Learned estimates of DFT results.

amorphous Si18In16Te9Se57 | ML-r2SCAN+rVV10 (remark: a learned potential made the glass) | Young's modulus: 19 GPa
glassy La₂O₃-Sc₂O₃-SiO₂ (molar ratio 79.8:12.5:7.7) | ML-r2SCAN+rVV10 (remark: a learned potential made the glass) | Young's modulus: 82 GPa
glassy Mg₄₉Se₂₉Sb₂₂ | ML-r2SCAN+rVV10 (remark: a learned potential made the glass) | Young's modulus: 47 GPa
glassy In₂O₃-Ga₂O₃-GeO₂ (molar ratio 70:11.8:18.2) | ML-r2SCAN+rVV10 (remark: a learned potential made the glass) | Young's modulus: 106 GPa
melt-quenched amorphous Co₈₀Ta₁₀W₁₀ | ML-r2SCAN (remark: a learned potential made the glass; the modulus is about 15% above a fully relaxed glass's) | Young's modulus: 174 GPa
melt-quenched amorphous W₈₃Al₁₇ | ML-r2SCAN (remark: a learned potential made the glass; the modulus is about 15% above a fully relaxed glass's) | Young's modulus: 219 GPa
amorphous Ca50Hf50 oxide | ML-r2SCAN+rVV10 (remark: a learned potential made the glass) | Young's modulus: 102 GPa
glassy Nb₂O₅–TiO₂–HfO₂ (25 mol% Nb₂O₅, 47.5 mol% TiO₂, 27.5 mol% HfO₂) | ML-r2SCAN+rVV10 (remark: a learned potential made the glass) | Young's modulus: 103 GPa
glassy Te₄₁Si₃₈Sb₁₃Ge₈ | ML-r2SCAN+rVV10 (remark: a learned potential made the glass) | Young's modulus: 31 GPa
glassy Se₄₆Te₂₇Sb₁₄Mg₁₃ | ML-r2SCAN+rVV10 (remark: a learned potential made the glass) | Young's modulus: 23 GPa
glassy Al₀.₆₆Ti₀.₁₆Ba₀.₁₂La₀.₀₆O₁.₀₇N₀.₃ | ML-r2SCAN+rVV10 (remark: a learned potential made the glass) | Young's modulus: 118 GPa
amorphous Ti45Cu40La15 oxide | ML-r2SCAN+rVV10 (remark: a learned potential made the glass) | Young's modulus: 100 GPa